Estimated by a model fitted to DFT

compound & space group & system & method & remark & result \\
\hline
ferroelectric orthorhombic HfO2 & - & selenium–niobium defect pair (Se_O–Nb_Hf) & ML-estimated hybrid DFT (HSE06) & shallow levels aren't counted & E(0/-) - E_VBM 4.37 eV \\
4H-SiC & - & nitrogen–gallium defect pair (N_i–Ga_Si) & estimated hybrid DFT (HSE06) & shallow levels aren't counted & E(2+/+) - E_VBM 0.11 eV \\
α-Al2O3 & R-3c & As on O's site next to P on Al's site & estimated hybrid DFT (HSE06) & shallow levels aren't counted & E_CBM - E(4+/3+) 7.03 eV \\